Predictions of a model fitted to DFT for real and hypothetical materials (not simulated directly)

Sr dissolved in Ag at 700 K by ML-r2SCAN -> Gibbs energy of GB segregation -0.87 eV
Ga dissolved in Cu at 500 K by ML-r2SCAN -> Gibbs energy of GB segregation -0.23 eV
Rh dissolved in Ta at 600 K by ML-r2SCAN -> Gibbs energy of GB segregation -0.60 eV
Na dissolved in Mo at 600 K by ML-r2SCAN -> Gibbs energy of GB segregation -1.15 eV
Au in Ti at 550 K by ML-r2SCAN -> Gibbs energy of GB segregation -0.34 eV
S in Cu at 400 K by ML-r2SCAN -> Gibbs energy of GB segregation -1.04 eV
Tc in Mo at 450 K by ML-r2SCAN -> Gibbs energy of GB segregation -0.42 eV
Zn in Ni at 450 K by ML-r2SCAN -> Gibbs energy of GB segregation -0.18 eV